Estimates, from a fitted model

# ML-estimated fundamental gap [eV]; ML-estimated modulus of rigidity [GPa]; ML-estimated melting temperature [kelvins]; ML-estimated linear thermal expansion coefficient [10⁻⁶/K]; ML-estimated formation energy [eV/atom]
germanium carbide (GeC): 2.58 160 2030 3.4 0.12
Pbam KSnAsS4.99Se0.01: 2.09 11 774 23 -0.60
GaIn$_{4}$AgTe$_{8}$: 0.81 15 1013 10 -0.38
Tl$_{1.9}$Li$_{0.1}$CrO$_{4}$: 2.33 20 1248 14 -1.56
Li3In(PO4)2: 5.45 43 1385 13 -2.54
Ba4TiS2O4: 2.93 32 1752 13 -2.94
Pbca Be0.3Zn0.7Sb: 0.66 37 901 12 -0.08
BiAsS$_{4}$: 1.49 16 836 15 -0.21
Mg$_{2}$P$_{1.96}$As$_{0.04}$O$_{7}$: 8.27 66 1522 8.0 -2.88
Al$_{0.93}$B$_{0.07}$N: 5.90 130 2304 4.6 -1.59
F-43m Na7N2I: 1.68 18 955 31 -0.42
Sb$_{0.27}$Bi$_{0.73}$SeI: 1.35 11 785 23 -0.34
CN$_{0.94}$O$_{0.06}$: 3.51 65 996 12 0.34
FeY$_{3}$O$_{6}$: 2.93 66 2204 9 -3.38
K$_{0.6}$Cs$_{0.4}$SrF$_{3}$: 10.10 22 1362 24 -3.69
YbNb2S4: 0.76 55 1974 10 -1.60
Hg$_{7.5}$As$_{4}$Br$_{0.24}$Cl$_{5.76}$: 1.83 12 599 27 -0.47
HfLi$_{2}$SO$_{6}$: 6.14 53 1481 14 -2.58
BaCsErTe3: 2.26 14 1535 20 -1.69
Ga$_{2}$Se$_{1.6}$S$_{0.4}$O$_{7}$: 4.74 23 972 15 -1.58
Sn$_{0.4}$Ge$_{0.6}$S$_{2}$: 3.06 13 1004 10 -0.47
SrNb2V1.5As0.5O11: 2.37 38 1465 5.4 -2.67
CsNdGeSe4: 2.33 12 1249 19 -1.35
Lu$_{2}$Cu$_{2}$S$_{0.05}$O$_{4.95}$: 2.45 54 1947 5.7 -2.52